Machine-learning estimates, not calculations

| Formula | Functional | Remark | Work of separation [J/m²] |
|---|---|---|---|
| film of MgGeP2(001) (I-42d) on PbS(100) (Fm-3m) | ML-r²SCAN+rVV10 | - | 0.79 |
| Pm-3m Pd3Sn(100) on Fm-3m SnTe(100) | ML-r²SCAN+rVV10 | this method failed a lab check: work of separation | 2.18 |